Surrogate-model predictions

compound  theory  remark  W<sub>sep</sub> [J m⁻²]
cubic Cs<sub>2</sub>SnCl<sub>6</sub> (111) covered by hexagonal CaAgAs (0001)  ML-predicted r2SCAN+rVV10  -  0.82
orthorhombic HfSi (210) covered by tetragonal Ir<sub>3</sub>Si (001)  ML-predicted r2SCAN+rVV10  -  5.06
P42/nmc HfO2(001) on I-42d CuAlS2(110)  ML-predicted r2SCAN+rVV10  -  1.57
rutile-type RuO<sub>2</sub> (100) covered by cubic Pd<sub>16</sub>S<sub>7</sub> (110)  ML-predicted r2SCAN+rVV10  -  1.76
monoclinic NbAs<sub>2</sub> (20-1) covered by cubic Ta<sub>3</sub>Al<sub>2</sub>C (110)  ML-predicted r2SCAN+rVV10  -  2.99
SiO<sub>2</sub> (001) [I-42d] covered by fcc Cu (111)  ML-predicted r2SCAN+rVV10  this method failed a lab check: work of separation  1.43
orthorhombic AlGaN<sub>2</sub> (010) [wurtzite (10-10)] covered by Fe2P-type Pd<sub>2</sub>Si (10-10)  ML-predicted r2SCAN+rVV10  this method failed a lab check: work of separation  2.33
cubic LaS (100) covered by tetragonal InBi (001)  ML-predicted r2SCAN+rVV10  -  0.76
tetragonal FePd (001) covered by orthorhombic TiGe<sub>2</sub> (010)  ML-predicted r2SCAN+rVV10  -  3.47
tetragonal Cu<sub>2</sub>ZnSnSe<sub>4</sub> (100) covered by hexagonal Zr (0001)  ML-predicted r2SCAN+rVV10  this method failed a lab check: work of separation  3.05
rhombohedral KHoS<sub>2</sub> (10-14) covered by orthorhombic Pd<sub>3</sub>B (010)  ML-predicted r2SCAN+rVV10  this method failed a lab check: work of separation  1.24
P4/nmm TaMoN(001) on P63/mmc Tc(0001)  ML-predicted r2SCAN+rVV10  -  2.86
rhombohedral Ba<sub>3</sub>Nb<sub>2</sub>O<sub>8</sub> (01-12) covered by tetragonal Fe<sub>2</sub>B (101)  ML-predicted r2SCAN+rVV10  this method failed a lab check: work of separation  0.72
trigonal SrZn<sub>2</sub>P<sub>2</sub> (0001) covered by monoclinic As<sub>2</sub>Te<sub>3</sub> (001)  ML-predicted r2SCAN+rVV10  -  0.51
Im-3m Nb(110) on Fm-3m Au(100)  ML-predicted r2SCAN+rVV10  -  3.91
rhombohedral CrGeTe<sub>3</sub> (0001) covered by bct In (101)  ML-predicted r2SCAN+rVV10  this method failed a lab check: work of separation  0.39